Approximate values from a learned model for known or invented materials.

| crystal | space group | theory | remark | result |
|---|---|---|---|---|
| CaF2(110) [Fm-3m] with a MgGeP2(110) [I-42d] overlayer | - | ML-r2SCAN+rVV10 with HSE06 band edges | - | valence band lineup (MgGeP2 measured from CaF2) 5.6 eV |
| cubic copper rhodium selenide CuRh5Se8 | F-43m | ML-DFT (r2SCAN) | - | estimated bandgap 0.0 eV |
| amorphous Nb47Al32Hf21 oxide | - | ML-r2SCAN+rVV10 | a learned potential made the glass | formation energy relative to the pure elements -3.1 eV per atom |
| triclinic Cs4B9Se9 | P-1 | ML-DFT (r2SCAN) | - | electron effective mass 1.3 mₑ |